# Approximate values from a learned model for known or invented materials

At the ML-HSE06 + spin-orbit coupling level, the Hg0.375Zn0.625S0.625Se0.375–In0.25Ga0.75As0.1875P0.8125 heterointerface, coherently strained to (110)-oriented AlAs0.625Sb0.375 (remark: this method failed a lab check) shows a hole barrier from the first layer into the second of -0.57 eV.

At the ML-r2SCAN+rVV10 level, orthorhombic GaPH4 (010) (P212121, no. 19) shows a surface energy of 0.16 J/m².

According to ML-r2SCAN+rVV10, the Ti (10-11)/1L ZrSe2 junction has a unrelaxed work of separation of 2.79 J/m².

At the ML-r2SCAN+U level, orthorhombic MnRuO4 (Cmmm, no. 65) shows an energy of formation of -1.55 eV per atom.

According to ML-r2SCAN with hybrid band edges, an amorphous La0.5Tb0.5O1.09N0.27/1L WSe2 stack (remark: a learned potential made the glass; this method failed a lab check; 4f levels left out) has an electron barrier of 2.34 eV.

At the ML-r2SCAN+U level, Ga2BiVO6 (C2/c) (remark: without LO-TO splitting) shows a top optical phonon of 753 cm⁻¹.

According to ML-r2SCAN+rVV10 with HSE06 band edges, the LaInO3 (010)/Be (0001) interface has an electron barrier of 1.23 eV.

According to ML-r2SCAN, quasi-harmonic to first order, hexagonal Zr8Si8Pd4Pt7 (P-6m2, no. 187) has a mean linear thermal expansion at 300 K by r2SCAN of 8.3 10⁻⁶/K.

At the ML-r2SCAN with HSE06 band edges level, Nb4N5 on top of Si (100), with O segregation (remark: this method failed a lab check) shows an electron barrier of 0.60 eV.

According to ML-r2SCAN+rVV10, R-3m MoB2(10-14) on P63/mmc Re(0001) (remark: this method failed a lab check) has a work of separation of 4.70 J/m².

At the ML-HSE06 + spin-orbit coupling level, the Al0.8125Ga0.1875As0.8125P0.1875–InxAl1−xP (x = 0.5625) heterointerface, coherently strained to (001)-oriented GaAs (remark: this method failed a lab check) shows an electron barrier from the first layer into the second of 0.06 eV.

At the ML-DFT-r2SCAN level, BaSi6 on top of 4H-SiC (000-1) shows an interface energy of 1.16 J/m².